Surrogate-model predictions

P42/mnm Bi2MgO6(110) on Fm-3m TmN(100) | ML-r2SCAN+rVV10 | work of separation per unit area 2.94 J/m²
BaAg₅(112̄1) (P6/mmm) on a Sb(011̄5) (R3̄m) substrate | ML-r2SCAN+rVV10 | work of separation per unit area 1.21 J/m²
LuRh₂(110) (Fd3̄m) on a CaTiO₃(100) (Pnma) substrate | ML-r2SCAN+rVV10 (remark: this method failed a lab check: work of separation) | work of separation per unit area 2.15 J/m²
Ir₂P(100) (Fm3̄m) on a ZrGe₂(010) (Cmcm) substrate | ML-r2SCAN+rVV10 | work of separation per unit area 5.66 J/m²
Fm-3m NiO(100) on F-43m ZnSe(100) | ML-r2SCAN+rVV10 | work of separation per unit area 0.94 J/m²
VTc(110) (Pm3̄m) on a KLaS₂(101̄1) (R3̄m) substrate | ML-r2SCAN+rVV10 (remark: this method failed a lab check: work of separation) | work of separation per unit area 1.53 J/m²
Pt₂Si(112) (I4/mmm) on a SrTiO₃(110) (Pm3̄m) substrate | ML-r2SCAN+rVV10 (remark: this method failed a lab check: work of separation) | work of separation per unit area 1.29 J/m²
CoSi(110) (P2₁3) on an YB₁₂(110) (Fm3̄m) substrate | ML-r2SCAN+rVV10 | work of separation per unit area 3.07 J/m²
Ag₂F(101̄0) (P3̄m1) on a Sn(100) (I4₁/amd) substrate | ML-r2SCAN+rVV10 | work of separation per unit area 1.31 J/m²
YPd₃(111) (Pm3̄m) on a Co(0001) (P6₃/mmc) substrate | ML-r2SCAN+rVV10 | work of separation per unit area 3.11 J/m²
F-43m GaP(110) on Pnma CaSnO3(100) | ML-r2SCAN+rVV10 | work of separation per unit area 1.51 J/m²
P63/mmc Nb2GaC(0001) on F-43m ZnSe(110) | ML-r2SCAN+rVV10 (remark: this method failed a lab check: work of separation) | work of separation per unit area 2.62 J/m²